Approximate values: calculated results with some random noise added.

The table lists the approximate r²SCAN minimum energy found with respect to the nearest pair for charge +3 and defect–defect distance 3.73 Å for B on Ga's site next to a vacancy of N in wurtzite GaN (P63mc) as about 1.56 eV.
With approximate r²SCAN, the minimum energy found with respect to the nearest pair for charge +2 and defect–defect distance 3.79 Å for a F dopant on an O site next to a F dopant on an O site in alpha-Al₂O₃ (R3̄c) is about 0.02 eV.
The predicted minimum energy found with respect to the nearest pair for charge 0 and defect–defect distance 4.34 Å for a N dopant on an O site next to a Cl dopant on an O site in alpha-Al₂O₃ (R3̄c), using approximate r²SCAN, is about 0.3 eV.
The entry for a Si dopant on an Al site next to a N dopant on an O site in rhombohedral AlLaO₃ records the approximate r²SCAN minimum energy found with respect to the nearest pair for charge 0 and defect–defect distance 4.34 Å as about 0.14 eV.
Approximate r²SCAN | a Sn dopant on a Ge site next to a Sn dopant on a Ge site in zinc-blende Si₀.₅Ge₀.₅ (F4̄3m, ordered alloy) (remark: Sn_Ge–Sn_Ge(0) can rearrange into a lower defect) | minimum energy found with respect to the nearest pair for charge 0 and defect–defect distance 5.55 Å | 0.21 eV
In the approximate r²SCAN description of a Mg dopant on a Hf site next to a F dopant on an O site in monoclinic HfO₂, the minimum energy found with respect to the nearest pair for charge -1 and defect–defect distance 3.57 Å is 0.66 eV.
